Properties predicted by machine learning for known or invented materials.

Calculations on Cu(111) deposited on Zr-terminated aluminium diboride-type ZrB2(0001) with ML-r2SCAN+rVV10 (remark: this method failed a lab check) yield an interface separation energy of 4.1 J m⁻².

With ML-r2SCAN+rVV10, we obtain for two-layer NbO2I (remark: this method failed a lab check) a separation energy per unit area of 0.27 J m⁻².